Compound & Symmetry & Functional & B$_{0}$ [GPa] \\
\hline
tetragonal RaNiAsF & P4/nmm & ML-r²SCAN & 63 \\
triclinic EuLu$_{2}$Ru$_{5}$Se$_{8}$ & P$\bar{1}$ & ML-r2SCAN+rVV10 & 85 \\
tetragonal BaIr$_{4}$Ge$_{3}$ & P4/mmm & ML-r²SCAN & 98 \\
cubic AgCo$_{2}$Se$_{4}$ & Fd$\bar{3}$m & ML-r²SCAN & 95 \\
Zr6MnTe2 & P-62m & ML-r²SCAN & 106 \\
tetragonal YScRh$_{2}$ & P4/mmm & ML-r²SCAN & 131 \\
rhombohedral ZnPb(BO$_{3}$)$_{2}$ & R$\bar{3}$ & ML-r2SCAN+U & 151 \\
Hf4Sc16Si3Sn6Bi6Te4 & Pm & ML-PBEsol & 74 \\
tetragonal LiAlCdGaS$_{6}$ & I$\bar{4}$ & ML-r²SCAN & 29.3 \\
triclinic CaVWClO$_{6}$ & P1 & ML-r2SCAN+rVV10 & 53 \\
rhombohedral ThUCu$_{2}$Si$_{2}$ & R3m & ML-r²SCAN & 105 \\
tetragonal La$_{4}$AlSi$_{6}$Ir$_{4}$PtRh$_{4}$ & P4/nmm & ML-r²SCAN & 161 \\
K2Ac2S2O5 & C2 & ML-r²SCAN & 48.3 \\
orthorhombic DyV$_{8}$O$_{12}$ & Imm2 & ML-r2SCAN+U & 182 \\
monoclinic Bi$_{2}$MgVO$_{6}$ & P2$_{1}$/c & ML-r²SCAN & 136 \\
monoclinic Sc$_{2}$O$_{2}$(TeO$_{3}$) & P2$_{1}$/c & ML-r2SCAN+rVV10 & 86 \\
MgBe2Si2 & P-3m1 & ML-r2SCAN+rVV10 & 83 \\
monoclinic Ba$_{6}$Pt$_{2}$O & P2$_{1}$/c & ML-r²SCAN & 21.6 \\
CeNiPb & Pnma & ML-r²SCAN & 73 \\
Sc3MgAs4 & Pm-3m & ML-r²SCAN & 82 \\
tetragonal CaPdPtAs$_{2}$ & P4/nmm & ML-r²SCAN & 111 \\
orthorhombic Hf$_{2}$ZnGa & Amm2 & ML-r²SCAN & 127 \\
monoclinic LaMg$_{11}$Zn & C2/m & ML-r²SCAN & 42.5 \\
orthorhombic Cd$_{2}$BiBr & Pna2$_{1}$ & ML-r2SCAN+rVV10 & 21.5 \\